A fitted model's guesses for materials that may not exist (not first-principles results):

According to ML-HSE, H3Lu2O5Rb in Cmcm (remark: without LO-TO splitting) has a maximum zone-center phonon frequency (no LO-TO splitting) of 3775 1/cm.